Machine-learning estimates, not calculations

crystal  method  remark  result
BaAgSb(11-20) (P63/mmc) grown on RbHoSe2(10-14) (R-3m)  ML-r²SCAN+rVV10  -  work of interfacial separation 0.64 J m⁻²
Pt(110) (Fm-3m) grown on GdScO3(100) (Pnma)  ML-r²SCAN+rVV10  this method failed a lab check: work of separation  work of interfacial separation 2.22 J m⁻²
I41md NbAs(101) on F-43m InSb(110)  ML-r²SCAN+rVV10  this method failed a lab check: work of separation  work of interfacial separation 1.43 J m⁻²
Aem2 Ta3S2(010) on Fm-3m Pt(111)  ML-r²SCAN+rVV10  -  work of interfacial separation 1.4 J m⁻²
Ni3S2(10-11) (R32) grown on TiH2(101) (I4/mmm)  ML-r²SCAN+rVV10  -  work of interfacial separation 1.67 J m⁻²
Li2Te(111) (Fm-3m) grown on GaGeTe(0001) (R-3m)  ML-r²SCAN+rVV10  -  work of interfacial separation 0.22 J m⁻²
MgAg(110) (Pm-3m) grown on Mo2B(001) (I4/mcm)  ML-r²SCAN+rVV10  -  work of interfacial separation 2.95 J m⁻²
Tm(0001) (P63/mmc) grown on CaTi2O4(010) (Cmcm)  ML-r²SCAN+rVV10  -  work of interfacial separation 3.17 J m⁻²
TaB(111) (Cmcm) grown on Gd2BiO2(001) (I4/mmm)  ML-r²SCAN+rVV10  -  work of interfacial separation 2.69 J m⁻²
PtTe(0001) (R-3m) grown on NbIr3(111) (Pm-3m)  ML-r²SCAN+rVV10  -  work of interfacial separation 2.14 J m⁻²
Ta2C(01-11) (P-3m1) grown on MnIr(112) (P4/mmm)  ML-r²SCAN+rVV10  -  work of interfacial separation 4.01 J m⁻²
YSb(100) (Fm-3m) grown on BaHI(001) (P4/nmm)  ML-r²SCAN+rVV10  this method failed a lab check: work of separation  work of interfacial separation 0.21 J m⁻²
HoMg(110) (Pm-3m) grown on PtCoO2(0001) (R-3m)  ML-r²SCAN+rVV10  -  work of interfacial separation 5.78 J m⁻²
La(0001) (P63/mmc) grown on Sc5Ge3(10-11) (P63/mcm)  ML-r²SCAN+rVV10  -  work of interfacial separation 2.12 J m⁻²
Sc(0001)/Re-terminated ReB2(0001) interface  ML-r²SCAN+rVV10  this method has passed no lab check, and failed one on pairs that react  work of separation (WoS) 4.47 J m⁻²
Fe(110) (Im-3m) grown on Cu15Si4(110) (I-43d)  ML-r²SCAN+rVV10  -  work of interfacial separation 3.61 J m⁻²
Pm-3m YPd3(110) on Im-3m Li(110)  ML-r²SCAN+rVV10  -  work of interfacial separation 2.59 J m⁻²
P-3m1 Cs2PtC2(10-10) on Pm-3m RbAu(110)  ML-r²SCAN+rVV10  -  work of interfacial separation 0.34 J m⁻²
Pb(001)/MgF2(101) interface  ML-r²SCAN+rVV10  this method failed a lab check: a work of adhesion's change between two substrates  work of separation (WoS) 0.29 J m⁻²
P6/mmm LaZn5(0001) on R-3c ScBO3(10-11)  ML-r²SCAN+rVV10  this method failed a lab check: work of separation  work of interfacial separation 0.89 J m⁻²
Ta4AlC3(0001) (P63/mmc) grown on NdTe(100) (Fm-3m)  ML-r²SCAN+rVV10  -  work of interfacial separation 2 J m⁻²
Zr9S2(001) (I41/amd) grown on ZrRu(100) (Pm-3m)  ML-r²SCAN+rVV10  -  work of interfacial separation 4.68 J m⁻²
HfGe2(021) (Cmcm) grown on YPd3(110) (Pm-3m)  ML-r²SCAN+rVV10  -  work of interfacial separation 3.26 J m⁻²
RuB2(001) (Pmmn) grown on Ge3N4(10-10) (P31c)  ML-r²SCAN+rVV10  this method failed a lab check: work of separation  work of interfacial separation 2.33 J m⁻²
PdHg(101) (P4/mmm) grown on SrAl4O7(100) (C2/c)  ML-r²SCAN+rVV10  this method failed a lab check: work of separation  work of interfacial separation 0.57 J m⁻²
P4/nmm BiOI(001) on Pm-3m TlBr(110)  ML-r²SCAN+rVV10  -  work of interfacial separation 0.26 J m⁻²
LaRh(010) (Cmcm) grown on CuInTe2(103) (I-42d)  ML-r²SCAN+rVV10  this method failed a lab check: work of separation  work of interfacial separation 1.41 J m⁻²
Co2Si(101) (Pnma) grown on BiI3(01-12) (R-3)  ML-r²SCAN+rVV10  this method failed a lab check: work of separation  work of interfacial separation 1.61 J m⁻²
Bi2Ir2O7(110) (Fd-3m) grown on BaZnF4(010) (Cmc21)  ML-r²SCAN+rVV10  this method failed a lab check: work of separation  work of interfacial separation 0.68 J m⁻²
Os(0001) (P63/mmc) grown on BaMoO3(110) (Pm-3m)  ML-r²SCAN+rVV10  -  work of interfacial separation 1.84 J m⁻²
TaN(10-10) (P-6m2) grown on Sr2Ta2O7(010) (Cmcm)  ML-r²SCAN+rVV10  this method failed a lab check: work of separation  work of interfacial separation 0.86 J m⁻²
Pbcn Mo2C(010) on R3m NiS(02-21)  ML-r²SCAN+rVV10  -  work of interfacial separation 3.18 J m⁻²